Estimates, from a fitted model

Table. ML-estimated band gap [eV].
Sr2.97Ca0.03SbN0.92O0.06 is 1.16
NaSb3(TeO6)2 is 3.97
Cs3Sr2AsSe11 (Cc) is 1.72
Mg2In2S2Se3 is 2.36
Ga2AuN3 is 1.52
Cu0.06Ag2.94AuS2 is 1.44
Ag2SnPbO4 is 2.02
EuIn1.7Ga0.3As2 (P6_3/mmc) is 0.16
Mn0.29Zn0.71GeN2 is 2.83
Sr2YSbO6 (P21/c) is 4.11
La2V2O9Cl is 3.38
Zn0.4Mn0.6Ga2Se4 is 2.45
Sc0.07Al0.93N (P6_3mc) is 5.76
NaPtO2 is 1.25
Tl2Hg3Te3.75S0.25 is 0.87
Ag2Al2GeTe6 is 1.03
LuCuLa5O10 (Iba2) is 2.43
HfS1.06Se0.94 is 1.54
Bi2SeBr2O11 is 3.79
Ca2P3Ru3ClO12 is 2.11
Cu2ZnSn0.2Ge0.8S4 is 1.98
Li2Ga2SiS6 is 4.07
ErPH4Se6 is 2.14
Cs2MoBr6 is 1.47
CsNb3SeBr7 is 0.80
Rb4PdI6 is 1.49
As4Cu9O15 is 2.05
La2Na2O7 (P-1) is 4.09
Cs4HgI6 is 3.32
Cd3GeAs is 0.23
Bi3BSeO9 is 3.06
Ca9Sm4Sb3S3N5 is 1.05